{"formula": "Pd9In2Al", "sg": "P4/mmm, No. 123", "xc": "ML-r²SCAN", "stiffness coefficient c11 [GPa]": 187}
{"formula": "K2Ga2Sb2O7", "sg": "P-3m1, No. 164", "xc": "ML-r²SCAN", "predicted slope of E_g versus the natural logarithm of volume [eV]": 2.14}